Crystal; Space group; Theory; Result
AgZnCo2F8; Cmmm, no. 65; ML-HSE06; ε∞ 3.20
KSmBeTe3; Cmcm, no. 63; ML-r2SCAN and r2SCAN+rVV10; ε∞ 6.24
Na2LiBe6AgO8; P3m1, no. 156; ML-r2SCAN; ion-clamped dielectric constant (r²SCAN) 3.41
Ca2MgMnAg2F12; P1, no. 1; ML-r2SCAN and HSE06; ε∞ 2.54